ML-HSE06 + spin-orbit coupling predicts that the junction between Zn0.9375Cd0.0625S0.375Se0.625 and Pt0.09375Ge0.90625 grown on Si0.5Ge0.5(001) (remark: this method failed a lab check) has a CBO (Pt0.09375Ge0.90625 − Zn0.9375Cd0.0625S0.375Se0.625) of 0.0 eV.
ML-HSE06 + spin-orbit coupling gives In0.75Ga0.25As0.75Sb0.25/In0.6875Ga0.3125As0.6875Sb0.3125 on Al0.9375Ga0.0625Sb(001) (remark: this method failed a lab check) a CBO (In0.6875Ga0.3125As0.6875Sb0.3125 − In0.75Ga0.25As0.75Sb0.25) of 0.1 eV.
ML-HSE06 + spin-orbit coupling gives the junction between Ge and SiSn (Sn fraction 0.03125) grown on GaAs(110) (remark: this method failed a lab check) a CBO (Si0.96875Sn0.03125 − Ge) of -0.4 eV.
ML-HSE06 + spin-orbit coupling gives the junction between CdS and InGaP (In fraction 0.625) grown on InP(110) (remark: this method failed a lab check) a CBO (In0.625Ga0.375P − CdS) of 0.2 eV.
ML-HSE06 + spin-orbit coupling predicts that the junction between GaSb and In0.875Al0.125As0.5P0.5 grown on InP(001) (remark: this method failed a lab check) has a CBO (In0.875Al0.125As0.5P0.5 − GaSb) of -0.6 eV.
ML-HSE06 + spin-orbit coupling gives the junction between MgSSe (Se fraction 0.5625) and AlGaP (Al fraction 0.8125) grown on GaP0.875Sb0.125(001) (remark: this method failed a lab check) a CBO (Al0.8125Ga0.1875P − MgS0.4375Se0.5625) of -0.4 eV.
ML-HSE06 + spin-orbit coupling gives the junction between InGaAs (In fraction 0.8125) and InGaSb (In fraction 0.1875) grown on InP(001) (remark: this method failed a lab check) a CBO (In0.1875Ga0.8125Sb − In0.8125Ga0.1875As) of 0.9 eV.
ML-HSE06 + spin-orbit coupling predicts that the junction between GaAsP (P fraction 0.8125) and AlGaP (Al fraction 0.375) grown on GaP(001) (remark: this method failed a lab check) has a CBO (Al0.375Ga0.625P − GaAs0.1875P0.8125) of -0.2 eV.
ML-HSE06 + spin-orbit coupling predicts that the junction between In0.8125Al0.125Ga0.0625As and InAlAs (In fraction 0.25) grown on In0.4375Ga0.5625As(110) (remark: this method failed a lab check) has a CBO (In0.25Al0.75As − In0.8125Al0.125Ga0.0625As) of 0.7 eV.
ML-HSE06 + spin-orbit coupling predicts that the junction between AlGaSb (Al fraction 0.25) and InAsP (P fraction 0.6875) grown on GaSb(001) (remark: this method failed a lab check) has a CBO (InAs0.3125P0.6875 − Al0.25Ga0.75Sb) of -0.8 eV.
ML-HSE06 + spin-orbit coupling predicts that the junction between InAsSb (Sb fraction 0.125) and MgS0.1875Se0.3125Te0.5 grown on InAs(001) (remark: this method failed a lab check) has a CBO (MgS0.1875Se0.3125Te0.5 − InAs0.875Sb0.125) of 1.5 eV.
ML-HSE06 + spin-orbit coupling predicts that the junction between Ge and MgSSe (Se fraction 0.1875) grown on Si0.78125Ge0.21875(001) (remark: this method failed a lab check) has a CBO (MgS0.8125Se0.1875 − Ge) of 0.3 eV.
ML-HSE06 + spin-orbit coupling predicts that Al0.5Ga0.5As0.75P0.25/Ge0.875Sn0.125 on Si0.59375Ge0.40625(001) (remark: this method failed a lab check) has a CBO (Ge0.875Sn0.125 − Al0.5Ga0.5As0.75P0.25) of -0.2 eV.
ML-HSE06 + spin-orbit coupling predicts that the junction between AlSb and AlGaSb (Al fraction 0.3125) grown on InP(001) (remark: this method failed a lab check) has a CBO (Al0.3125Ga0.6875Sb − AlSb) of 0.1 eV.
ML-HSE06 + spin-orbit coupling gives the junction between SiGe (Ge fraction 0.28125) and SiGe (Ge fraction 0.375) grown on Si0.6875Ge0.3125(001) (remark: this method failed a lab check) a CBO (Si0.625Ge0.375 − Si0.71875Ge0.28125) of 0.1 eV.
ML-HSE06 + spin-orbit coupling predicts that the junction between In0.5625Al0.1875Ga0.25As and In0.75Ga0.25As0.8125P0.1875 grown on GaAs(001) (remark: this method failed a lab check) has a CBO (In0.75Ga0.25As0.8125P0.1875 − In0.5625Al0.1875Ga0.25As) of -0.2 eV.